Task: estimate the ML-r²SCAN result for the (110) cubic LaYC₃ surface in I2₁3, #199.
Answer: surface energy σ 0.98 J m⁻²

Task: estimate the ML-r²SCAN result for the (0001) surface of Ru3SnGe in R-3m.
Answer: surface energy σ 1.18 J m⁻²

Task: estimate the ML-r2SCAN+rVV10 result for the (100) cubic ZnCdGe₄Sb₄ surface in Fd3̄m, #227.
Answer: surface energy σ 0.65 J m⁻²

Q: What does ML-r2SCAN+rVV10 give for the (001) surface of TlAgTe2 in I-42d?
A: The surface energy σ is 0.36 J m⁻².

Task: estimate the ML-r²SCAN result for the (112) surface of Zr2Nb4Pb in I4/mmm.
Answer: surface energy σ 1.75 J m⁻²

Q: What does ML-r²SCAN give for the (120) tetragonal Sb₄NH₄ surface in I4/m, #87?
A: The surface energy σ is 0.11 J m⁻².

Q: What does ML-r²SCAN give for the (101) surface of MgSc4Fe3O9 in P1?
A: The surface energy σ is 1.17 J m⁻².

Q: What does ML-r2SCAN+rVV10 give for the (101̄1) rhombohedral Sn₃Te surface in R3̄m, #166?
A: The surface energy σ is 0.54 J m⁻².

Task: estimate the ML-r²SCAN result for the (101) orthorhombic SiO₂ surface in Pbca, #61.
Answer: surface energy σ 0.91 J m⁻²

Task: estimate the ML-r²SCAN result for the (010) monoclinic FeNi surface in P2₁/c, #14.
Answer: surface energy σ 2.35 J m⁻²

Task: estimate the ML-r²SCAN result for the (2-1-12) surface of NaCaFeF6 in P-31c.
Answer: surface energy σ 0.53 J m⁻²

Q: What does ML-r²SCAN give for the (112) orthorhombic Y₃CuAg surface in Cmcm, #63?
A: The surface energy σ is 1.09 J m⁻².

Task: estimate the ML-r²SCAN result for the (110) tetragonal SrGeO₄H₂ surface in I4̄2d, #122.
Answer: surface energy σ 0.76 J m⁻²

Task: estimate the ML-r2SCAN+rVV10 result for the (011̄2) rhombohedral SrCu₂Ga surface in R3̄m, #166.
Answer: surface energy σ 1.17 J m⁻²

Q: What does ML-r²SCAN give for the (010) surface of Al4W3S8 in Cm?
A: The surface energy σ is 1.06 J m⁻².

Task: estimate the ML-r²SCAN result for the (11̄0) triclinic KTaSiS₅ surface in P1̄, #2.
Answer: surface energy σ 0.15 J m⁻²